Estimated by a model fitted to DFT

estimated HSE06 predicts that Fe on Ti's site next to a vacancy of Sr in tetragonal SrTiO3 (I4/mcm) has a pairing energy (Fe_Ti• + v_Sr′′ → (Fe_Ti-v_Sr)′, positive if bound) of 0.07 eV. ML-HSE06 predicts that the As-Cl pair (As_N–Cl_i) in wurtzite aluminum nitride (P6_3mc, #186) has a pairing energy (As_N× + Cl_i• → (As_N-Cl_i)•, positive if bound) of 0.53 eV. ML-HSE06 predicts that the C-Li pair (C_i–Li_i) in corundum (aluminium oxide) (remark: shallow levels aren't counted) has a (3+/2+) CTL above the VBM of 2.15 eV. ML-estimated HSE06 gives the Y-C pair (Y_Zn–C_i) in wurtzite zinc(II) oxide a pairing energy (Y_Zn• + C_i• → (Y_Zn-C_i)••, positive if bound) of -0.39 eV.